Re28H22CuCl8S6 [P1] by ML-r²SCAN+rVV10 -> estimated E_gap 0.77 eV
bilayer TaPtTe5 by ML-r²SCAN+rVV10 (remark: this method failed a lab check) -> ideal work of separation 0.348 J/m²
amorphous Hf79N7Zn14 by ML-DFT (r2SCAN) (remark: a learned potential made the glass) -> mass per unit volume 13.08 g/cm3
rubidium potassium neptunium oxide Rb4KNp3O12 [Im-3m] by ML-DFT (r2SCAN) -> hole effective mass 17.9 m_0
AgZnMgSiS4(110) [I-4] by an ML model of the study of adsorption in HSE06+D4 (starting from r²SCAN's structures) -> E_ads(H) from HSE06+D4 0.28 eV
CaLa2Y2 intermetallic [I4/mcm] by ML-DFT (r2SCAN) -> plasma energy ħω_p (r2SCAN) 2.13 eV
TaNi3(001) on a Ba3GeO5(001) [I4/mcm] substrate by ML-r²SCAN+rVV10 (remark: this method failed a lab check) -> work of separation W_sep 1.44 J/m²
Cd3Sr on amorphous Al2O3 by ML-DFT (r2SCAN) (remark: a learned potential made the glass) -> unrelaxed work of separation 1.50 J/m²
InP/Zn0.5625Cd0.3125Mg0.125Se heterojunction grown on In0.9375Ga0.0625P(001) by ML-HSE06+SOC (remark: this method failed a lab check) -> CBO (Zn0.5625Cd0.3125Mg0.125Se relative to InP) 0.12 eV
Cs3K2NaGa4Sb14 [P42] by ML-r²SCANh -> electronic part of the relative permittivity (εel) 9.2
amorphous Nb0.9Al0.1O2.4 on Ge7Sn by ML-r²SCAN with hybrid band edges (remark: a learned potential made the glass; this method failed a lab check) -> CBO (Nb0.9Al0.1O2.4 relative to Ge7Sn) 1.43 eV
lithium beryllium gallium arsenide LiBeGaAs2 [P-4m2] by ML-G0W0 with spin-orbit coupling -> estimated E_gap 1.51 eV
F-43m BeTe(110) on Ia-3 Sc2O3(100) by ML-r²SCAN+rVV10 with HSE06 band edges -> VBO (BeTe relative to Sc2O3) 3.37 eV
Mn4V2ZnFe8Ir9 [Cmmm] by ML-DFT (r2SCAN) -> plasma frequency 3.10 eV
barium magnesium pyrophosphate [P-1], barium monovacancy by ML-hybrid DFT (HSE06) (remark: further charges may be stable) -> (0/−1) charge transition level above the VBM 0.85 eV
SrBOP [P21/c], (001) surface, from the bulk band edges by ML-hybrid DFT (HSE06) -> ionisation energy 4.84 eV
MnOs/a-Al2O3 stack by ML-DFT (r2SCAN) (remark: a learned potential made the glass; this method failed a lab check) -> effective work function (EWF) 4.47 eV
non-crystalline 54.4In2O3-22.4SrO-17.6WO3-5.6Al2O3 (mol%) by ML-r²SCAN with HSE06's shift (remark: a learned potential made the glass; this method failed a lab check) -> estimated Tauc gap 3.16 eV
bilayer NbO2I by ML-r²SCAN+rVV10 (remark: this method failed a lab check) -> ideal work of separation 0.267 J/m²
BaSe(100)/RbH(100) by ML-r²SCAN+rVV10 with HSE06 band edges -> VBO (BaSe relative to RbH) 0.62 eV
magnesium zinc cadmium selenide Mg6Zn9Cd5Se20 [Ccce], selenium antisite on the cadmium site, Δμ at the growth limit of lowest defect ΔHf by ML-r²SCAN+rVV10 with HSE06 band edges (remark: further charges may be stable) -> defect formation enthalpy with the Fermi energy at midgap 1.54 eV
PtTe/GaP(110) by ML-r²SCAN with HSE06 band edges (remark: this method failed a lab check) -> electron Schottky barrier 1.39 eV
ScGaTe2Se [Pnma] by ML-r²SCAN+rVV10 (remark: without LO-TO splitting) -> highest-frequency Γ mode without LO–TO splitting 289 1/cm
non-crystalline 59GeO2·28TiO2·13SiO2 by ML-r²SCAN with HSE06's shift (remark: a learned potential made the glass; this method failed a lab check) -> estimated Tauc gap 4.82 eV